# Machine-learning estimates for real and hypothetical materials (not calculations)

With ML-HSE06 hybrid DFT, we obtain for O on Sb's site in TlSbO4 in C2/c (remark: further charges may be stable) a (+/0) CTL above the VBM of 1.35 eV.

With ML-RPBE, we obtain for the (101) surface of Sm4PdPt3 in Pmm2 a *OH adsorption energy ΔE from RPBE of -1.58 eV.

With ML-r2SCAN meta-GGA, we obtain for the tetragonal BiNbO4 (001) surface in I4_1/a, tetragonal a valence band maximum below the vacuum level of 7.30 eV.

Calculations on monoclinic LiSi2As3 in Cc, monoclinic with ML-r2SCAN+rVV10 yield an estimated energy band gap of 0.85 eV.

Calculations on the orthorhombic Ta5Ga2In (100) surface in Fmmm, orthorhombic with ML-r2SCAN meta-GGA yield a γ_surf of 2.13 J/m².

Calculations on MgZrNb2O8 in P2 with ML-r2SCAN meta-GGA yield an effective mass of holes of 3.8 m_e.

Calculations on monoclinic Na2N2O4 in P2_1/c, monoclinic with ML-r2SCAN meta-GGA yield an effective mass of holes of 7.8 m_e.

Calculations on Y8Sc8Sb2Te9SeI10 in P-3 with ML-r2SCAN meta-GGA yield an estimated energy band gap of 0.00 eV.